These notes report only estimates from a machine-learned model of what the named methods would give, not calculations or measurements. Some random noise has been added.

Our ML-r2SCAN estimate of the interfacial segregation energy for Zn at an interstitial site at the plane of contact between GdSi and Ge(001) (remark: an idealized interface) is -2.8 eV.
As for the Nb-on-Si substitution immediately neighbouring Cr on a host lattice site in silicon (remark: all defects neutral), the defect-pair binding energy with ML-HSE06 comes out at 2.82 eV.
Checked the ML-r2SCAN segregation energy per dopant atom for Cr at an interstitial site at the buried interface of amorphous In0.8Nb0.2O1.7-covered Si(001) (remark: an idealized interface; a learned potential made the glass) and got -0.39 eV.
The work of adhesion (energy per area to part the interface into relaxed surfaces, leaving the impurity where the energy is lower) that ML-r2SCAN+rVV10 assigns to the Mo(110)-on-Ru-ended caesium chloride-type RuSi(111) interface carrying P at 10.2 atoms per nm² (remark: this method has passed no lab check, and failed one on pairs that react) is about 3.4 J/m².
The defect-pair binding energy (all species neutral, positive for attraction) obtained with ML-HSE06 for the Br-on-O substitution immediately neighbouring one Mn atom in place of a host Cu atom in Cu2O is 0.7 eV.
The neutral complex binding energy for the nearest-neighbour configuration of one Sb atom in place of a host O atom and an extra Zr atom between lattice sites in wurtzite ZnO, according to ML-HSE06, is 1.83 eV.
The bulk-to-interface transfer energy (dopant energy at the best interface site minus that in the semiconductor) for Ta at an interstitial site at the Si(111) face beneath a layer of IrGe (remark: an idealized interface), according to ML-r2SCAN, is -2.82 eV.
Property: pair stabilization energy (energy saved by combining two neutral defects into a neutral complex); system: an interstitial Mn atom and the Au-on-Ge substitution in adjacent positions in the SiGe, ordered as zinc blende (the real alloy is random) lattice; ML-HSE06 value: 1.8 eV.
The value we adopt for the ML-r2SCAN+rVV10 film-substrate work of separation (including relaxation, with the impurity remaining on the surface where it is more stable) of a layer of Cu(001) on a substrate of Ti-ended aluminium diboride-type TiB2(0001) with P at a coverage of 3/4 ML sandwiched between them (remark: this method has passed no lab check, and failed one on pairs that react) is about 2.21 J/m².
We consider the defect in Si made by adding a single Ag interstitial to the vacancy-dopant cluster GaV (remark: all defects neutral), for which the ML-HSE06 binding energy of the added interstitial is about 4.2 eV.
The ML-r2SCAN+rVV10 number for the film-substrate work of separation (including relaxation, with the impurity remaining on the surface where it is more stable) of the interface between Cu3Au(111) and ZrO2(101) (tetragonal zirconia structure) containing H at an areal density of 13.9 nm^-2 (remark: this method failed a lab check: a work of adhesion's change between two substrates) is 0.8 J/m².
For Hf at a site normally held by Ge next to As substituting for Si in SiGe, ordered as zinc blende (the real alloy is random), we find the ML-HSE06 association energy (energy released on pairing, with all species neutral) to be 1.34 eV.
With exchange and correlation described by ML-r2SCAN, the minimum segregation energy (interface minus semiconductor interior, at the most favourable site) for substitutional C at the amorphous Al0.8Y0.2O1.5/Ge(001) interface (remark: an idealized interface; a learned potential made the glass) is about -1.13 eV.
Here the segregation energy (negative when the best interface site is more stable than a site inside the semiconductor) for Pd2Si on Ge(111) with the Cu interstitial at the interface (remark: an idealized interface) is given by ML-r2SCAN as -2.1 eV.
Using ML-HSE06, we find that the pair binding energy (neutral charge states, negative if unbound) for Fe at an interstitial site paired with the V_Al defect at nearest-neighbour distance in AlN (P63mc) is 9.49 eV.
With exchange and correlation described by ML-HSE06, the pair binding strength (energy by which the neutral pair lies below its separate neutral constituents) for the nearest-neighbour pair of a single Te atom replacing As and Ag at a site normally held by In in In0.5Ga0.5As, with In and Ga in alternate (001) planes (the real alloy is mostly random) is about 1.2 eV.
The table lists the ML-HSE06 binding energy for substitutional Ni on the Si site paired with interstitial Co at nearest-neighbour distance in SiC (F-43m) (remark: all defects neutral) as 2.3 eV.
